# Learned estimates of DFT results (not calculations)

ML-HSE06 + spin-orbit coupling predicts that the Cd0.875Mg0.125S0.9375Te0.0625/Zn0.6875Mg0.3125Se0.5625Te0.4375 heterojunction, (110) orientation, at the in-plane lattice constant of Al0.9375Ga0.0625As (remark: this method failed a lab check) has a conduction band lineup (Zn0.6875Mg0.3125Se0.5625Te0.4375 measured from Cd0.875Mg0.125S0.9375Te0.0625) of 0.86 eV.
ML-r2SCAN and HSE06 gives orthorhombic Cr5 Mg2 Mn1 S12 Tl1 (space group P212121) a low-frequency dielectric constant of 14.4.
ML-r²SCAN gives a neutral Se vacancy in tetragonal Ag2 Cd1 Ge1 Se4 (space group I-42m) (Se-rich) a ΔEf of 1.76 eV.
ML-HSE gives CsInSnO4 (space group Imma) a predicted band-gap energy of 3.51 eV.
ML-r²SCAN predicts that the (11-26) surface of rhombohedral Co1 Ga4 Mo3 (space group R-3m) has a surface energy of 1.68 J m-2.
ML-r²SCAN gives an Ir3La/a-HfO2 stack (remark: a learned potential made the glass; this method failed a lab check) an effective work function (EWF) of 3.74 eV.
ML-r²SCAN gives tetragonal B1 Cu1 Mg2 S4 (space group I-4) a predicted band-gap energy of 2.39 eV.
ML-GGA-PBEsol gives the (110) surface of W2RuC3 (space group C2/m) a surface energy of 3.33 J m-2.
ML-r²SCAN gives Tl in Ta at 550 K a GB segregation free energy of -0.53 eV.
ML-r²SCAN gives the (110) surface of tetragonal Ba6 Ge8 S15 (space group I4/m) (from the bulk band edges) an IP of 4.39 eV.
ML-r2SCAN with hybrid band edges predicts that a-Y2O3/InAs (remark: a learned potential made the glass; this method failed a lab check) has an electron barrier height of 3.05 eV.
ML-HSE gives a substitutional Cr impurity at the Ge site in orthorhombic As2 Ca2 Ge1 (space group Cmc21) (remark: further charges may be stable) a (+/0) thermodynamic transition level above the valence band edge of 0.01 eV.
ML-r2SCANh gives rhombohedral Ag1 Sb1 Te2 (space group R3m) (remark: without LO-TO splitting) a maximum zone-center phonon frequency (no LO-TO splitting) of 156 1/cm.
ML-r²SCAN gives orthorhombic Ca1 Si1 Sr1 (space group Pnma) a directionally averaged lattice thermal conductivity κl at room temperature for a monoisotopic composition (Peierls–Boltzmann equation, r2SCAN) of 2.55 W/(m K).
ML-r2SCAN with HSE06 band edges predicts that B on C's site in Al5C3N (space group P63/mmc) (in the growth that favours it most) (remark: further charges may be stable) has an energy of defect formation with the Fermi level at the gap centre of 0.29 eV.
ML-r2SCAN with HSE06's shift predicts that amorphous Ge6Se53Te41 (remark: a learned potential made the glass; this method failed a lab check) has a predicted Tauc optical gap of 0.83 eV.